Surrogate-model predictions

According to ML-r²SCAN+rVV10, Hf₂Ge(211) grown on TlBr(110) (remark: this method failed a lab check: work of separation) has an ideal work of separation (W_sep) of 1.05 J/m2.
At the ML-r²SCAN+rVV10 level, P4/mmm MnAl(001) on I-4 Cu2ZnSnS4(100) (remark: this method failed a lab check: work of separation) shows an ideal work of separation (W_sep) of 2.23 J/m2.